Rough figures, taken from calculations and perturbed at random

approximate HSE06 gives a H–Nb defect pair (Hᵢ–Nb_W) in tungstenite (tungsten disulphide) [P6₃/mmc] a binding energy Eb (isolated defects minus complex) for neutral defects of 1.78 eV.
approximate HSE06 gives a Hf–Al defect pair (Hf_Si–Al_Si) in beta-silicon nitride (remark: some electrons of Al_Si–Hf_Si(-2) may be the host's own) a binding energy Eb (isolated defects minus complex) for Al_Si′ + Hf_Si′ ⇌ (Al_Si–Hf_Si)′′ of -0.83 eV.
approximate HSE06 predicts that Taᵢ migration in gallium(III) nitride (2+ charge state, unpaired electrons: 1) has a 2D migration barrier in the (0 0 1) plane of 1.6 eV.
approximate HSE06 predicts that Crᵢ migration in zinc(II) oxide (3+ charge state, unpaired electrons: 3) has a 2D migration barrier in the (0 0 1) plane of 1.39 eV.
approximate HSE06 gives a N–Mg defect pair (N_O–Mg_Ti) in anatase (titania) a binding energy Eb (isolated defects minus complex) for Mg_Ti′′ + N_O•• ⇌ (Mg_Ti–N_O)× of 0.58 eV.
approximate HSE06 gives a W–Mg defect pair (W_In–Mg_In) in bixbyite indium(III) oxide [Ia3̄] a binding energy Eb (isolated defects minus complex) for Mg_In′ + W_In••• ⇌ (Mg_In–W_In)•• of 0.98 eV.
approximate HSE06 predicts that interstitial F next to interstitial O in 4H-SiC [P63mc] has a binding energy Eb (isolated defects minus complex) for Fermi level at the valence band maximum of 1.38 eV.
approximate r²SCAN gives Crᵢ migration in monoclinic zirconium dioxide (3+ charge state, unpaired electrons: 3) a migration barrier height along [1 0 1] of 2.34 eV.
approximate HSE06 gives a Ta–N defect pair (Ta_W–N_Se) in 2H-tungsten diselenide a (1-/2-) level relative to the valence band maximum of 0.97 eV.
approximate HSE06 predicts that a vacancy–Mg defect pair (Vac_N–Mg_Al) in aluminum nitride has a binding energy Eb (isolated defects minus complex) for neutral defects of 4.71 eV.
approximate r²SCAN predicts that Auᵢ migration in α-quartz silicon dioxide (1- charge state) has a migration barrier height along [0 0 1] of 0.48 eV.
approximate HSE06 gives Al on Y's site next to N on O's site in cubic Y2O3 [Ia-3] a (0/1-) level relative to the valence band maximum of 2.81 eV.
approximate HSE06 gives Ga on Ge's site next to Ga on Ge's site in diamond-cubic Ge [Fd-3m] (remark: Ga_Ge–Ga_Ge(0) may not be converged) a binding energy Eb (isolated defects minus complex) for Ga_Ge′ + Ga_Ge′ + 2 h⁺ ⇌ (Ga_Ge–Ga_Ge)× of -0.29 eV.
approximate HSE06 predicts that Sn on Si's site next to interstitial Co in diamond cubic Si [Fd-3m] has a binding energy Eb (isolated defects minus complex) for Fermi level at the valence band maximum of 0.03 eV.
approximate HSE06 predicts that a F–O defect pair (Fᵢ–O_F) in fluorite calcium fluoride (remark: O_F–F_i(+2) has rearranged away from the named sites; O_F–F_i(+1) has rearranged away from the named sites) has a (2+/1+) level relative to the valence band maximum of 1.12 eV.
approximate r²SCAN gives diffusion of the Si_Ir-Vac_Ir complex in iridium a 3D migration energy barrier Em of 1.45 eV.